# Neural-network predictions for materials that may not exist (not first-principles results)

formula	space group	system	functional	close anti-site pair energy [eV]
Mg1 Pt2 Si2	P21/m, No. 11	single Pt ↔ Si site swap, charge: 0	ML-r2SCAN	1.6
Mo1 Zr1	Cmmm, No. 65	single Mo ↔ Zr site swap, charge: 0	ML-r2SCAN	0.7
Ca(HF2)2	Fddd	F and H on each other's sites, charge: 0	ML-r2SCAN	2.8
In3 Th10 Zn1	Pm-3m, No. 221	single Th ↔ Zn site swap, charge: 0	ML-r2SCAN	0.9